We used a machine-learned model to estimate what the named method would give for every value below; these are not calculations or measurements. Some random noise has been added.

The surrogate r2SCAN number for the interfacial segregation energy (energy at the preferred interface site, taking the semiconductor interior as zero) of an interstitial Cl atom placed at the YGe-on-germanium (001) interface (remark: an idealized interface) is -3.0 eV.
If you need the best-site segregation energy for substitutional Mg on the Si site in the interfacial region of sodium/silicon (001) (remark: an idealized interface), surrogate r2SCAN gives -2.2 eV.
The surrogate r2SCAN value of the interfacial dopant segregation energy for the Sc interstitial sitting between the Ti₂AlC film and the germanium (001) surface (remark: an idealized interface) is about -1.6 eV.
In surrogate r2SCAN, the minimum segregation energy (interface minus semiconductor interior, at the most favourable site) associated with S at a site normally held by Ge at the boundary between germanium (110) and a film of Hf₃Ge₂ (remark: an idealized interface) is about -3.2 eV.
Note that the surrogate r2SCAN segregation energy (final minus initial energy as the dopant leaves the semiconductor interior for the best interface site) for the zirconium disilicide (C49)/SiGe (110) heterointerface hosting C substituting for Si (remark: an idealized interface) is -1.4 eV.
For the segregation energy per atom (most stable interface position minus a position inside the semiconductor) of the S_i defect located at the germanium (110)/niobium disilicide boundary (remark: an idealized interface), surrogate r2SCAN yields -3.76 eV.
Note that the surrogate r2SCAN dopant segregation energy for one P atom in place of a host Si atom sitting between the beryllium film and the silicon (110) surface (remark: an idealized interface) is about -1.0 eV.
Surrogate r2SCAN predicts the dopant segregation energy (best interface site relative to the semiconductor interior, negative if the interface is preferred) for a single Al atom replacing Si at the plane of contact between nickel germanide and SiGe (110) (remark: an idealized interface) to be -0.94 eV.
Estimated minimum segregation energy (interface minus semiconductor interior, at the most favourable site) for an extra N atom between lattice sites at the interface between Hf₅Si₃ and SiGe (110) (remark: an idealized interface) (surrogate r2SCAN): -2.0 eV.
With exchange and correlation described by surrogate r2SCAN, the segregation energy (best interface site versus semiconductor bulk, negative values favour pile-up) for an interface between niobium disilicide and germanium (110) containing Sn substituting for Ge (remark: an idealized interface) is -0.5 eV.
Within surrogate r2SCAN, the segregation energy (dopant energy at the best interface site minus that inside the semiconductor) for a substitutional In atom at the buried interface of platinum digermanide-covered germanium (001) (remark: an idealized interface) comes to -1.6 eV.
[surrogate r2SCAN] The segregation energy per dopant atom for the Na interstitial at the plane of contact between diplatinum silicide (ThH2 type) and silicon (111) (remark: an idealized interface) is -1.0 eV.
For Sn occupying one Si site at the boundary between silicon (110) and a film of palladium monosilicide (remark: an idealized interface), surrogate r2SCAN gives the segregation energy (energy change on moving the dopant from inside the semiconductor to its most stable interface site) as about -0.5 eV.
Modelling gadolinium disilicide (ThSi2 type) on silicon (001) with substitutional C on the Si site at the interface (remark: an idealized interface) with surrogate r2SCAN, one finds that the energy of segregation (dopant at the optimal interface site minus dopant in the semiconductor) is -1.3 eV.
Our surrogate r2SCAN estimate of the interfacial segregation energy (energy at the preferred interface site, taking the semiconductor interior as zero) for the Zn_i defect at the interface of silicon (111) with an overlayer of aluminum (fcc) (remark: an idealized interface) is -2.40 eV.
We consider Hf at an interstitial site at the boundary between germanium (111) and a film of molybdenum disilicide (remark: an idealized interface), for which the surrogate r2SCAN segregation energy (best interface site versus semiconductor bulk, negative values favour pile-up) is about -2.3 eV.
In surrogate r2SCAN, the segregation energy associated with a substitutional Al atom at the interface of a-ZrO₁.₇₁N₀.₁₉ on SiGe₃ (001) (remark: an idealized interface; a learned potential made the glass) is -0.9 eV.
